- non-crystalline 83.7ZrO₂–16.3Y₂O₃ (mol%): ML-r²SCAN+rVV10 (remark: a learned potential made the glass) Young's modulus (Y) 134 GPa